These calculated values have been blurred a little, so none is exact.

If you need the Eb for p-type limit, EF = Ev (> 0 is attractive) for B on Si's site next to Sb on Si's site in zinc-blende SiGe (F-43m, an ordered alloy) (remark: B_Si(-1) can rearrange into a lower defect), approximate HSE06 gives about 0.2 eV.
Density functional theory with approximate r2SCAN puts the E(Si site, 2nd Si₀.₅Ge₀.₅ atomic layer) − E(main interface site) for As_Ge or As_Si at the Si₀.₅Ge₀.₅/Ge(001) heterointerface (1.55 x 10^14 cm^-2) (remark: the alloy is an ordered stand-in) at 0.03 eV.
If you need the upper-bound migration energy Em parallel to the (1 0 0) plane for interstitial Na diffusion in θ-alumina (+1 charge state), approximate r2SCAN gives about 2.61 eV.
The approximate r2SCAN number for the migration barrier along [0 0 1] of interstitial B diffusion in β-silicon nitride (+1 charge state) is 1.0 eV.
